crystal & symmetry & functional & ionization potential [eV] \\
\hline
Na$_{2}$Li$_{2}$TeSe(001) surface & P2$_{1}$/c, #14 & ML-r²SCAN+rVV10 & 4.10 \\